a-Al₀.₅Na₀.₃₄Si₀.₀₈P₀.₀₈O₁.₂₈ | ML-DFT-r2SCAN (remark: a learned potential made the glass) | ε(0): 6.7
YbBi2O4I (space group P4/mmm) | ML-r2SCANh | ε(0): 24
Nb₃Se₄ (space group P6₃/m) | ML-DFT-r2SCAN | shear modulus: 46 GPa
Os(101̄0)/monolayer HfS₂ | ML-r2SCAN+rVV10 with HSE06 band edges (remark: this method failed a lab check) | n-type Schottky barrier height: 0.6 eV
CrCo₃Ag₃Ir₉Ru₁₂ (space group R3̄m) | ML-DFT-r2SCAN | plasma energy: 4.3 eV
a-Sn₀.₅₄Al₀.₃₄In₀.₁₂O₁.₇₇ | ML-r2SCAN with HSE06's shift (remark: a learned potential made the glass; this method failed a lab check) | estimated optical band gap (Tauc): 2.8 eV
Pb(CH₃)₂Br₂ (space group C2/m) | ML-r2SCAN+rVV10 | electron effective mass m*: 0.5 m_0
TiN(001)/MgGa₂O₄(001) | ML-r2SCAN+rVV10 with HSE06 band edges | n-type Schottky barrier height: 0.5 eV
a-As₀.₁₁Sb₀.₆₁P₀.₁Te₀.₁₈ | ML-r2SCAN+rVV10 (remark: a learned potential made the glass) | elastic modulus (E): 30 GPa
beta-NaFeO2-type MgSnN₂, point defect C_N | ML-DFT-HSE06 (remark: further charges may be stable) | ε(0/−1) − Ev: 1.6 eV
Al₂In₇Au₇N₁₆ (space group P2₁), point defect Naᵢ | an ML model of the study of a defect (r2SCAN+rVV10, against HSE06's band edges) (remark: further charges may be stable) | defect formation enthalpy at mid-gap EF under the growth conditions most favourable to the defect: 1.3 eV
NaAlPH (space group P63mc), (11-20) surface | ML-DFT-r2SCAN | surface energy σ: 0.7 J/m²
MoIr3 on 6H-SiC(0001) | ML-r2SCAN with HSE06 band edges (remark: this method failed a lab check) | n-type Schottky barrier height: 1.8 eV
CsLaP₂Se₅S₂ (space group C2) | ML-r2SCAN+rVV10 | electron effective mass m*: 0.7 m_0
SrCa7Te4Cl8 (space group C2/m) | ML-r2SCAN+rVV10 | valence-band hole effective mass: 1.1 m_0
Sr₄As₂N (space group I4/mmm) | ML-r2SCAN+rVV10 | enthalpy of formation: -1.1 eV per atom